According to ML-r2SCAN with HSE06 band edges, a S antisite on the Si site (SSi) in Sr₂SiS₄ (#8) (in the growth regime where the defect forms most readily) (remark: further charges may be stable) has a formation energy at the VBM for charge state +1 of 0.90 eV.